Machine-learning estimates, not calculations

trigonal CaMg2Bi2 (10-11)/foordite SnNb2O6 (100) interface by estimated r2SCAN+rVV10 -> work per unit area to separate the interface into two free surfaces 0.61 J m⁻²
tetragonal V3B2 (201)/trigonal SiO2 (01-11) interface by estimated r2SCAN+rVV10 (remark: this method failed a lab check: work of separation) -> work per unit area to separate the interface into two free surfaces 2.37 J m⁻²
interface between CuPd (110) and MoB2 (01−12) (rhombohedral MoB2 structure) by estimated r2SCAN+rVV10 (remark: this method has passed no lab check, and failed one on pairs that react) -> reversible work per unit area to separate the interface into two free surfaces 3.49 J m⁻²
TiSi2 (010) [Cmcm]/cubic NaCl (100) interface by estimated r2SCAN+rVV10 (remark: this method failed a lab check: work of separation) -> work per unit area to separate the interface into two free surfaces 0.47 J m⁻²
C2/m Hf2Te(001) on I4/mmm Mn2Au(001) by estimated r2SCAN+rVV10 -> work per unit area to separate the interface into two free surfaces 1.92 J m⁻²
hexagonal MoTe2 (0001)/half-Heusler YPtSb (110) interface by estimated r2SCAN+rVV10 -> work per unit area to separate the interface into two free surfaces 0.63 J m⁻²
B2 NdCd (111)/cubic LuMg (111) interface by estimated r2SCAN+rVV10 -> work per unit area to separate the interface into two free surfaces 2.54 J m⁻²
orthorhombic LaAsTe (001)/rhombohedral Bi2GeTe4 (0001) interface by estimated r2SCAN+rVV10 -> work per unit area to separate the interface into two free surfaces 0.5 J m⁻²
Pm-3n Mo3Ga(111) on P63/mmc Cd(0001) by estimated r2SCAN+rVV10 -> work per unit area to separate the interface into two free surfaces 2.49 J m⁻²
orthorhombic Ca2SnO4 (010)/tetragonal MnF2 (100) interface by estimated r2SCAN+rVV10 -> work per unit area to separate the interface into two free surfaces 1.21 J m⁻²
rhombohedral PdCoO2 (0001)/cubic LaS (100) interface by estimated r2SCAN+rVV10 -> work per unit area to separate the interface into two free surfaces 4.41 J m⁻²
P63/mmc Be(10-11) on Pm-3n V3Sb(110) by estimated r2SCAN+rVV10 -> work per unit area to separate the interface into two free surfaces 4.58 J m⁻²
body-centered cubic W (110)/4H-CdBr2 (0001) [4H polytype] interface by estimated r2SCAN+rVV10 (remark: this method failed a lab check: work of separation) -> work per unit area to separate the interface into two free surfaces 0.33 J m⁻²
hexagonal VB2 (10-11)/rhombohedral Bi2Te2Se (0001) interface by estimated r2SCAN+rVV10 (remark: this method failed a lab check: work of separation) -> work per unit area to separate the interface into two free surfaces 0.51 J m⁻²
face-centered cubic Pb (100)/t-HfO2 (001) interface by estimated r2SCAN+rVV10 (remark: this method failed a lab check: work of separation) -> work per unit area to separate the interface into two free surfaces 0.48 J m⁻²
tetragonal TaO2 (100)/rhombohedral Cs2O (0001) interface by estimated r2SCAN+rVV10 (remark: this method failed a lab check: work of separation) -> work per unit area to separate the interface into two free surfaces 0.6 J m⁻²
rhombohedral Ti5Al2C3 (0001)/D03 LaMg3 (111) interface by estimated r2SCAN+rVV10 -> work per unit area to separate the interface into two free surfaces 2.4 J m⁻²
Cd(0001) on N-ended Ti3AlN(001) (antiperovskite structure) by estimated r2SCAN+rVV10 (remark: this method has passed no lab check, and failed one on pairs that react) -> reversible work per unit area to separate the interface into two free surfaces 1.47 J m⁻²
tetragonal Ta2Ni (110)/monoclinic SrBi2O4 (100) interface by estimated r2SCAN+rVV10 (remark: this method failed a lab check: work of separation) -> work per unit area to separate the interface into two free surfaces 2.48 J m⁻²
P-3m1 Co2AlSi2(01-11) on F-43m GaSb(100) by estimated r2SCAN+rVV10 (remark: this method failed a lab check: work of separation) -> work per unit area to separate the interface into two free surfaces 1.42 J m⁻²
face-centered cubic Pd (110)/hexagonal SrP (10-10) interface by estimated r2SCAN+rVV10 (remark: this method failed a lab check: work of separation) -> work per unit area to separate the interface into two free surfaces 2.85 J m⁻²
Cmcm Pd3S(001) on I4/mcm Ir3Si(101) by estimated r2SCAN+rVV10 -> work per unit area to separate the interface into two free surfaces 2.75 J m⁻²
orthorhombic IrSi (011)/CrB-type NiB (010) interface by estimated r2SCAN+rVV10 -> work per unit area to separate the interface into two free surfaces 2.78 J m⁻²
cubic Ca (110)/cubic C (111) interface by estimated r2SCAN+rVV10 (remark: this method failed a lab check: work of separation) -> work per unit area to separate the interface into two free surfaces 3.11 J m⁻²